According to ML-r2SCAN meta-GGA, La4NO3Cl3 (P63mc) has a maximum longitudinal piezoelectric voltage coefficient g_33* of 46 mV m/N.

According to ML-r2SCAN meta-GGA, Si3Bi4W2O18 (C2) has a maximum longitudinal piezoelectric voltage coefficient g_33* of 32 mV m/N.

According to ML-r2SCAN meta-GGA, Hg₂Ca₃Ba₃S₈ (P4̄3m) has a maximum longitudinal piezoelectric voltage coefficient g_33* of 89 mV m/N.

According to ML-r2SCAN meta-GGA, Ga₃LiAs₂Se₂ (P4̄m2) has a maximum longitudinal piezoelectric voltage coefficient g_33* of 18 mV m/N.

According to ML-r2SCAN+rVV10 and r2SCAN, Al₂MgTe₄ (I4̄) has a maximum longitudinal piezoelectric voltage coefficient g_33* of 34 mV m/N.

According to ML-r2SCAN and HSE06, CrAgTeN₆ (Cc) has a maximum longitudinal piezoelectric voltage coefficient g_33* of 92 mV m/N.

At the ML-r2SCAN+rVV10 and r2SCAN level, InAgTeSe (Cc) shows a maximum longitudinal piezoelectric voltage coefficient g_33* of 51 mV m/N.

At the ML-r2SCAN meta-GGA level, Al₃GaSb₄ (P4̄3m) shows a maximum longitudinal piezoelectric voltage coefficient g_33* of 14 mV m/N.

According to ML-r2SCAN meta-GGA, WMg₂BaN₄ (Pmn2₁) has a maximum longitudinal piezoelectric voltage coefficient g_33* of 56 mV m/N.

At the ML-r2SCAN meta-GGA level, ZnHgMg₂O₄ (I4̄2m) shows a maximum longitudinal piezoelectric voltage coefficient g_33* of 98 mV m/N.

At the ML-r2SCAN+U and HSE06 level, KNbO(AsO4) (P212121) shows a maximum longitudinal piezoelectric voltage coefficient g_33* of 24 mV m/N.

According to ML-r2SCAN meta-GGA, NbSm₂Sr₂TeNO₅ (Cmc2₁) has a maximum longitudinal piezoelectric voltage coefficient g_33* of 41 mV m/N.

At the ML-r2SCAN meta-GGA level, Na₂O₂ (P6̄2m) shows a maximum longitudinal piezoelectric voltage coefficient g_33* of 41 mV m/N.

At the ML-r2SCAN meta-GGA level, TiZnLiF₇ (R3) shows a maximum longitudinal piezoelectric voltage coefficient g_33* of 55 mV m/N.

At the ML-r2SCAN+rVV10 and r2SCAN level, CuBaAsS₄ (I4̄) shows a maximum longitudinal piezoelectric voltage coefficient g_33* of 75 mV m/N.

At the ML-r2SCAN meta-GGA level, Ga₄HgP₄Se (R3m) shows a maximum longitudinal piezoelectric voltage coefficient g_33* of 24 mV m/N.

According to ML-r2SCAN meta-GGA, AlZnIrTi (F4̄3m) has a maximum longitudinal piezoelectric voltage coefficient g_33* of 5 mV m/N.

According to ML-r2SCAN meta-GGA, Ca₄Te₃S (P4̄m2) has a maximum longitudinal piezoelectric voltage coefficient g_33* of 173 mV m/N.

At the ML-r2SCAN meta-GGA level, GaSbO4 (I41md) shows a maximum longitudinal piezoelectric voltage coefficient g_33* of 2 mV m/N.

At the ML-r2SCAN+U and HSE06 level, SnCrAsS₆ (P4₂nm) shows a maximum longitudinal piezoelectric voltage coefficient g_33* of 12 mV m/N.

At the ML-r2SCAN meta-GGA level, PtNa₂Se₂ (Cmc2₁) shows a maximum longitudinal piezoelectric voltage coefficient g_33* of 28 mV m/N.

According to ML-r2SCAN+rVV10 and r2SCAN, ZnMgTe₂ (Pmn2₁) has a maximum longitudinal piezoelectric voltage coefficient g_33* of 27 mV m/N.

According to ML-r2SCAN meta-GGA, InAc₃O₆ (Cmc2₁) has a maximum longitudinal piezoelectric voltage coefficient g_33* of 24 mV m/N.

At the ML-r2SCAN meta-GGA level, Ta₆Ba₄N₁₂S (I4̄3m) shows a maximum longitudinal piezoelectric voltage coefficient g_33* of 45 mV m/N.

At the ML-r2SCAN meta-GGA level, CsCd(NO2)3 (R3) shows a maximum longitudinal piezoelectric voltage coefficient g_33* of 66 mV m/N.

According to ML-r2SCAN meta-GGA, PdNa₂Se₂ (Cmc2₁) has a maximum longitudinal piezoelectric voltage coefficient g_33* of 38 mV m/N.

At the ML-PBEsol+U level, Ti₂CoMnO₆ (P1) shows a maximum longitudinal piezoelectric voltage coefficient g_33* of 10 mV m/N.

According to ML-r2SCAN meta-GGA, Y₂NO₈P (I4̄m2) has a maximum longitudinal piezoelectric voltage coefficient g_33* of 32 mV m/N.

According to ML-r2SCAN meta-GGA, Ga₂ZnSiP₆N₁₄ (I4̄2m) has a maximum longitudinal piezoelectric voltage coefficient g_33* of 11 mV m/N.

According to ML-r2SCAN meta-GGA, Cu2Sc2O5 (R3m) has a maximum longitudinal piezoelectric voltage coefficient g_33* of 5 mV m/N.

According to ML-r2SCAN meta-GGA, Mg2HgCdS4 (I-42m) has a maximum longitudinal piezoelectric voltage coefficient g_33* of 85 mV m/N.

At the ML-r2SCAN+rVV10 and r2SCAN level, InAuSiTe₄ (I4̄) shows a maximum longitudinal piezoelectric voltage coefficient g_33* of 35 mV m/N.